A fitted model's guesses for materials that may not exist (not first-principles results).

Q: What does ML-r²SCAN with HSE06 band edges give for ScIn3 on β-Ga2O3(010) (remark: this method failed a lab check)?
A: The n-type Schottky barrier is 0.07 eV.

Task: estimate the ML-r²SCAN+rVV10 result for Ti3RuSe6 (R-3).
Answer: direction-averaged coefficient of linear thermal expansion (CLTE) at 300 K 12.9 10⁻⁶/K

Task: estimate the ML-r2SCAN result for KSr2Hg2As3O12 (I41/acd).
Answer: G 30.5 GPa

Q: What does ML-r²SCAN+rVV10 give for BaSiN2 (Pna21)?
A: The mean κ_lat at 300 K with no phonon–isotope scattering (r2SCAN phonon BTE) is 7.1 W/(m K).

Q: What does ML-HSE06 give for Pr on the Sb site in PrHfSbO6 (P312) (remark: further charges may be stable; 4f levels left out)?
A: The transition level ε(0/-1) measured from the VBM is 1.28 eV.

Task: estimate the ML-r²SCAN+rVV10 result for Al2O3(0001) [R-3c] covered by SnTe(100) [Fm-3m] (remark: this method failed a lab check).
Answer: W_sep 0.72 J m⁻²

Task: estimate the ML-r2SCAN result for the c-BN(110)–HfC interface.
Answer: interfacial energy σ 3.66 J m⁻²

Q: What does ML-r2SCAN give for NbTi4 (C2/m)?
A: The G is 37.2 GPa.

Task: estimate the ML-r²SCAN+rVV10 result for amorphous Ge25Sb75 (remark: a learned potential made the glass).
Answer: formation energy 0.15 eV per atom

Task: estimate the ML-PBEsol+U result for MgTiSb2O8 (Cmmm).
Answer: ε∞ 4.86

Q: What does ML-HSE06 + spin-orbit coupling give for the In0.6875Ga0.3125As–AlSb heterointerface on a (001) In0.25Al0.75Sb substrate (remark: this method failed a lab check)?
A: The conduction band offset of AlSb with respect to In0.6875Ga0.3125As is 1.46 eV.

Q: What does ML-r2SCAN give for one germanium and one nickel atom with their lattice sites swapped in LaNiCuGe2 (P-62c) (charge: 0)?
A: The E_f (close antisite pair) is 1.14 eV.

Task: estimate the ML-r2SCAN result for a (20-1)-oriented surface of Sc2Zr (P-1).
Answer: surface energy σ 1.40 J m⁻²

Q: What does ML-r²SCAN+U give for Li2CdMn3O8 (P213)?
A: The me* is 2.17 mₑ.

Task: estimate the ML-r²SCAN+rVV10 with HSE06 band edges result for interstitial Se in Zn3Ga2Se6 (R3) (at the chemical potential limit most favorable to the defect) (remark: further charges may be stable).
Answer: ΔHf (EF = E_VBM + Eg/2) 1.96 eV

Task: estimate the ML-r2SCAN result for CaMg3Ga (P21/m).
Answer: plasma energy ħω_p 3.98 eV

Task: estimate the ML-r2SCAN result for amorphous S61Y22Al17 oxide (remark: a learned potential made the glass).
Answer: static k value 6.72

Q: What does ML-r²SCAN, quasi-harmonic to first order give for Mg2VO3 (Fmm2)?
A: The αV/3 at 300 K (r2SCAN) is 9.5 10⁻⁶/K.

Task: estimate the ML-PBEsol + spin-orbit coupling result for Zr10Fe7Si2 (Pnnm).
Answer: bulk resistivity at room temperature 184 μΩ cm

Task: estimate the ML-r2SCAN result for Li3Tl2As5F20 (R3m).
Answer: hole effective mass mh* 8.8 mₑ

Task: estimate the ML-r2SCAN result for C2H5LiO2 (Pbca).
Answer: ΔEf -0.73 eV per atom

Task: estimate the ML-r2SCAN result for LaYP2 (R-3m).
Answer: plasma energy ħω_p 1.08 eV

Task: estimate the ML-r2SCAN result for Ti3Ni3Pd (P63/m).
Answer: bulk resistivity at room temperature 74 μΩ cm

Task: estimate the ML model of a dielectric-dependent hybrid + spin-orbit coupling result for the KNbO3–LaAl0.25Sc0.75O3 heterointerface on a (001) KNbO3 substrate (remark: this method failed a lab check).
Answer: conduction band offset of LaAl0.25Sc0.75O3 with respect to KNbO3 3.34 eV

Q: What does an ML model of a dielectric-dependent hybrid + spin-orbit coupling give for the Sr0.5Pb0.5Zr0.75Hf0.25O3–YInO3 heterointerface on a (001) NdScO3 substrate (remark: this method failed a lab check)?
A: The valence band offset of Sr0.5Pb0.5Zr0.75Hf0.25O3 with respect to YInO3 is 0.61 eV.

Task: estimate the ML-r²SCAN+rVV10 result for AuPCl4 (P21/c).
Answer: hole effective mass mh* 2.05 mₑ

Task: estimate the ML-r²SCAN+rVV10 result for TmBiTe3 (P21/m) (evaluated at temperature T = 300 K).
Answer: lattice thermal conductivity κ_pure of isotopically pure material 1.50 W/(m K)

Task: estimate the ML-r2SCAN result for a (001)-oriented surface of TaGa3NiIr16Pd3 (P4/nmm).
Answer: surface energy σ 1.54 J m⁻²

Task: estimate the ML-DD-RSH-CAM result for a vacant S site in FeS (I4/mmm) (remark: further charges may be stable).
Answer: transition level ε(+1/0) measured from the VBM 0.85 eV

Q: What does ML-r2SCAN give for the amorphous ZrO2/largely disordered Ti3Lu interface, interfacial oxygen 7 nm⁻² (remark: a learned potential made the glass; this method failed a lab check)?
A: The WF_eff is 3.47 eV.

Task: estimate the ML model of a dielectric-dependent hybrid + spin-orbit coupling result for Sr0.5Pb0.5Hf0.25Ti0.75O3/KTa0.25Nb0.75O3 on K0.5Na0.5Ta0.5Nb0.5O3(001) (remark: this method failed a lab check).
Answer: conduction band offset of KTa0.25Nb0.75O3 with respect to Sr0.5Pb0.5Hf0.25Ti0.75O3 -0.58 eV

Task: estimate the ML-r²SCAN+rVV10 result for amorphous 40.2SnO2-14.9Ga2O3-27.6ZnO-17.2SiO2 (mol%) (remark: a learned potential made the glass).
Answer: gravimetric density 5.40 g/cm3